Estimates, from a fitted model

Just to confirm, the room-temperature ML-estimated lattice constant a of BiAgCs2F6 (Fm-3m, cubic) is 9.15 Å.
Datasheet — Au0.27Pd0.73Te2 (P-3m1, trigonal)
ML-estimated bulk modulus ........ 65 GPa
At ambient conditions the ML-estimated bulk modulus of Te2Pd3Au is 127 GPa.
Parameter used for KBC2O6 — ML-estimated refractive index: 1.53